ML estimates for known or invented materials (not simulated directly).

With ML-r2SCAN shifted to the HSE06 gap, we obtain for sodium iodate [R3m] a direct-transition absorption coefficient α(589 nm) of 0.0 per μm.
Calculations on Cs3GdF6 (cesium gadolinium fluoride) [C2/m] with ML-r2SCAN+U yield an E(VB) − E(VB−1) in the spin channel of the valence-band maximum of 0.006 eV.
With ML-r²SCAN, we obtain for intermetallic La2IrAu3Al4 [P-4m2] a C66 of 26.7 GPa.
With ML-r²SCAN, we obtain for Hf2Pd4Ag3 [C2/m] an electrical resistivity times electron mean free path (ρ·λ) for transport along the best axis of 15.0 ×10⁻¹⁶ Ω m².
With ML-r²SCAN, we obtain for Nd5Ag15H18Se4 [Cm] a Poisson's ratio σ of 0.358.
Calculations on C7H8MnO7 [P3221] with ML-r2SCAN+rVV10 yield a V/N of 9.36 Å³ per atom.
With ML-r²SCAN, we obtain for intermetallic Mn7Ni8Al5 [P4/mmm] a maximum ρλ over the transport axes of 24.3 ×10⁻¹⁶ Ω m².
With ML-r2SCAN and r2SCAN+rVV10, we obtain for CuGaBr3 [P21/m] an electronic contribution to the polarizability of 17.2 Å³ per formula unit.
Calculations on CsMgAsO4 [Pnma] with ML-r2SCAN+rVV10 yield a predicted slope of Eg versus the natural logarithm of volume of -2.76 eV.
Calculations on Sr2V2O5 [Pnma] (at 300 K) with ML-r2SCAN+U yield a κ-weighted median phonon relaxation time of 8.5 ps.
Calculations on Sr3AcMnCrO8 [Amm2] (at 300 kelvin) with ML-r2SCAN+U yield a frequency ω at which the normalized cumulative κL reaches 90% of 251 1/cm.
Calculations on tetragonal lithium indium oxide with ML-r²SCAN yield a maximum ωLO(Γ) of 649 1/cm.
Calculations on V2WO8 (vanadium tungsten oxide) [Cm] with ML-HSE yield a magnetization of 0.009 T.
Calculations on Fm-3m KCl(110) on F-43m InSb(110) with ML-r2SCAN+rVV10 with HSE06 band edges yield a CBO (KCl − InSb) of 2.59 eV.
With ML-r2SCAN+rVV10 with HSE06 band edges, we obtain for Ni3Sn4 (001) on an AlF3 (0001) substrate (remark: this method failed a lab check) an EF − Ev at the interface of 7.05 eV.
Calculations on intermetallic Pr2Mn2Pb [P4/mbm] with ML-r²SCAN yield a lightness (L*) of 76.0.
Calculations on CeWO4Br [P21/c] with ML-r2SCAN+U yield an energy of the next same-spin conduction band above the lowest conduction band of 0.00 eV.
Calculations on Si4ZnGa3 [R-3m] with ML-r²SCAN yield a C44 of 29.4 GPa.
Calculations on CdCu3Rh8O16 (cadmium copper rhodium oxide) [Pnma] (at 300 kelvin) with ML-r²SCAN yield a frequency ω at which the normalized cumulative κL reaches 50% of 67.0 1/cm.
With ML-r²SCAN, we obtain for ScTaO4 [Cmcm] a polaron effective mass mp* (holes) of 4.9 m0.
Calculations on MoSeO [P-3c1] with ML-r2SCAN+rVV10 yield a longitudinal sound velocity of 4.24 km s⁻¹.
With ML-r²SCAN, we obtain for intermetallic Lu3VPb2 [Cm] an electrical resistivity times electron mean free path (ρ·λ) for transport along the best axis of 36.5 ×10⁻¹⁶ Ω m².
Calculations on a Zn atom occupying a Ga lattice site in gallium(III) selenide [Cc] (in the growth limit that most favours this defect) with ML-r2SCAN+rVV10 with HSE06 band edges (remark: further charges may be stable) yield an E_form at the VBM (q = -1) of 1.19 eV.
With ML-r²SCAN, we obtain for niobium oxyphosphate [Cmc21] a magnetic moment of 0.000 μB/atom.